Estimates, from a fitted model

For each compound: ML-estimated band gap [eV]; ML-estimated bulk modulus [GPa]; ML-estimated volume per atom [Å³ per atom]; ML-estimated formation enthalpy [eV/atom]; ML-estimated Debye temperature [K]
Zr₀.₆Ti₀.₄O₂, 3.6 163 11.25 -3.55 595
Pt₀.₃₈₈Pd₀.₅₈₂S₂, 0.73 46.6 18.43 -0.33 257
Hf₀.₃₅Ti₀.₆₅Se₂ (#164), 0.18 38.6 22.7 -1.29 215
HfIrSb (F-43m), 1.8 170 20.3 -1.03 274
AsLiS₃Sr, 2.5 34.9 22.8 -1.28 271
As₃O₈, 4.0 91 12.01 -1.36 489
Na3Y2NF6, 5.0 66 13.91 -3.26 424
S₄Yb₂Zn, 2.6 73 22.8 -1.81 265